Rough figures, taken from calculations and perturbed at random

With approximate HSE, we obtain for Zn-vacancy-assisted migration of Zn-site Mg in zinc(II) oxide in P63mc (wurtzite, doubly negative) a ΔE_m for migration in the (0 0 1) plane of 1.33 eV.
Calculations on a F dopant on an O site next to a F dopant on an O site (F_O–F_O) in zirconium orthosilicate in I41/amd with approximate HSE (remark: F_O–F_O(0) has rearranged away from the named sites; the host may rearrange around F_O–F_O(0); the host may rearrange around F_O(-1)) yield a binding energy of the complex for (F_O-F_O)^0 formed from F_O^- + F_O^+ (positive = bound) of 1.17 eV.
With approximate r²SCAN, we obtain for migration of the Al interstitial in indium(III) phosphide in F-43m (zinc-blende, triply positive) a 3D migration energy barrier E_m of 1.44 eV.
Calculations on the H interstitial next to a missing Hf atom (H_i–V_Hf) in ferroelectric orthorhombic hafnia with approximate HSE (remark: the host may rearrange around v_Hf–H_i(+1); v_Hf(0) can rearrange into a lower defect; the host may rearrange around v_Hf(0); v_Hf can rearrange into a lower defect) yield a binding energy of the complex for (V_Hf-H_i)^+ formed from V_Hf^0 + H_i^+ (positive = bound) of 1.62 eV.
Calculations on the H interstitial next to a Sn dopant on an In site (H_i–Sn_In) in CuAu-type In0.5Ga0.5As (long-range-ordered alloy) with approximate HSE yield a binding energy of the complex for (Sn_In-H_i)^0 formed from Sn_In^+ + H_i^+ + 2 e⁻ (positive = bound) of 0.3 eV.
Calculations on O-vacancy-assisted migration of O-site C in titania in I41/amd (anatase, net charge 0) with approximate r²SCAN yield a migration barrier height along [0 1 0] of 2.17 eV.
With approximate HSE, we obtain for C on O's site next to Ca on Zr's site in monoclinic ZrO2 in P21/c (remark: the host may rearrange around C_O–Ca_Zr(+1)) a transition level (-/+) above E_v of 3.18 eV.
Calculations on a missing O atom next to a F dopant on an O site (V_O–F_O) in C-type yttria with approximate HSE yield a binding energy of the complex for (F_O-V_O)^2+ formed from F_O^+ + V_O^+ (positive = bound) of -0.21 eV.
With approximate HSE, we obtain for migration of the K interstitial in gallium(III) phosphide in F-43m (zinc-blende, singly positive) a 3D migration energy barrier E_m of 1.18 eV.
With approximate HSE, we obtain for a Si dopant on a B site next to an O dopant on a N site (Si_B–O_N) in h-boron nitride a binding energy of the complex for (O_N-Si_B)^0 formed from O_N^+ + Si_B^- (positive = bound) of 2.34 eV.
With approximate HSE, we obtain for a K dopant on a Sn site next to a Ga dopant on a Sn site (K_Sn–Ga_Sn) in alpha-stannous oxide in P4/nmm a binding energy of the complex for Fermi energy at the conduction band edge (positive = bound) of 0.17 eV.
With approximate HSE, we obtain for Zn on Si's site next to interstitial Cu in diamond cubic Si in Fd-3m a binding energy of the complex for (Zn_Si-Cu_i)^0 formed from Zn_Si^- + Cu_i^+ (positive = bound) of 1.01 eV.
With approximate HSE, we obtain for a Zn-on-Ga antisite defect next to a N dopant on an O site (Zn_Ga–N_O) in IGZO in P2/m (long-range-ordered alloy) (remark: the host may rearrange around N_O–Zn_Ga(+2); the host may rearrange around N_O(+3); N_O(+3) may not be converged) a binding energy of the complex for (N_O-Zn_Ga)^2+ formed from N_O^3+ + Zn_Ga^- (positive = bound) of 1.83 eV.
Calculations on a missing N atom next to an O dopant on a N site (V_N–O_N) in wurtzite gallium(III) nitride with approximate HSE yield a binding energy of the complex for Fermi energy at the valence band edge (positive = bound) of -1.37 eV.
With approximate HSE, we obtain for an O dopant on a N site next to an O dopant on a N site (O_N–O_N) in wurtzite aluminum nitride a transition level (2-/0) above E_v of 5.72 eV.
Calculations on the O interstitial next to a Si-on-C antisite defect (O_i–Si_C) in 4H-silicon carbide in P63mc with approximate HSE (remark: the host may rearrange around Si_C–O_i(+4); Si_C–O_i(+4) may not be converged) yield a transition level (2+/4+) above E_v of 0.17 eV.
With approximate HSE, we obtain for N on Ge's site next to Sb on Ge's site in diamond-cubic Ge in Fd-3m a binding energy of the complex for Fermi energy at the valence band edge (positive = bound) of 0.1 eV.
With approximate r²SCAN, we obtain for migration of the Cu interstitial in scandia in Ia-3 (bixbyite, singly positive) a 3D migration energy barrier E_m of 0.26 eV.
With approximate HSE, we obtain for an O dopant on a F site next to a Na dopant on a Ca site (O_F–Na_Ca) in calcium fluoride in Fm-3m a double acceptor level (2-/-) below E_c of 3.99 eV.
With approximate HSE, we obtain for a La dopant on an Al site next to a C dopant on an Al site (La_Al–C_Al) in alpha-aluminum oxide (remark: C_Al–La_Al(-3) has rearranged away from the named sites; C_Al–La_Al(-4) has rearranged away from the named sites; the host may rearrange around C_Al–La_Al(-4); C_Al–La_Al(-4) may not be converged) a transition level (4-/3-) below E_c of 1.25 eV.
With approximate HSE, we obtain for a missing Mg atom next to an Al dopant on a Mg site (V_Mg–Al_Mg) in B1 magnesia a binding energy of the complex for (Al_Mg-V_Mg)^+ formed from Al_Mg^+ + V_Mg^0 (positive = bound) of -0.01 eV.
Calculations on a Sn dopant on an In site next to a Mo dopant on an In site (Sn_In–Mo_In) in bixbyite indium(III) oxide with approximate HSE yield a binding energy of the complex for (Mo_In-Sn_In)^3+ formed from Mo_In^2+ + Sn_In^+ (positive = bound) of -0.24 eV.
Calculations on a C dopant on a Si site next to a C dopant on a Si site (C_Si–C_Si) in quartz (silicon dioxide) in P3221 with approximate HSE (remark: C_Si–C_Si(0) may not be converged) yield a donor level (0/+) above E_v of 2.56 eV.
Calculations on an oxygen divacancy (V_O–V_O) in sinoite (disilicon dinitride oxide) with approximate HSE yield a binding energy of the complex for (V_O-V_O)^2+ formed from V_O^0 + V_O^2+ (positive = bound) of -0.14 eV.
Calculations on a tungsten–selenium divacancy (V_W–V_Se) in 2H-tungsten diselenide in P63/mmc with approximate HSE yield a binding energy of the complex for Fermi energy at the valence band edge (positive = bound) of 2.32 eV.
Calculations on Y on Hf's site in HfZrO4 in Pc (an ordered alloy) with approximate HSE (remark: the host may rearrange around Y_Hf(+1)) yield a donor level (0/+) above E_v of 0.49 eV.
With approximate r²SCAN, we obtain for Zn-vacancy-assisted migration of Zn-site Al in zinc telluride in F-43m (zinc-blende, singly negative) a 3D migration energy barrier E_m of 1.64 eV.
With approximate HSE, we obtain for a Zn dopant on a Ga site next to a Fe dopant on a Ga site (Zn_Ga–Fe_Ga) in beta-gallium(III) oxide in C2/m a binding energy of the complex for (Fe_Ga-Zn_Ga)^2+ formed from Fe_Ga^+ + Zn_Ga^+ (positive = bound) of -0.11 eV.
With approximate HSE, we obtain for the H interstitial next to a Mg dopant on a Si site (H_i–Mg_Si) in β-silicon nitride an acceptor level (-/0) above E_v of 0.07 eV.
Calculations on Ni-vacancy-assisted migration of Ni-site Al in nickel in Fm-3m (fcc) with approximate r²SCAN yield a 3D migration energy barrier E_m of 1.35 eV.
With approximate HSE, we obtain for a missing W atom next to an O dopant on a S site (V_W–O_S) in 2H-tungsten disulphide in P63/mmc a binding energy of the complex for neutral defects (positive = bound) of 0.09 eV.
Calculations on migration of the Sb interstitial in boron arsenide in F-43m (zinc-blende, singly positive) with approximate HSE yield a 3D migration energy barrier E_m of 3.59 eV.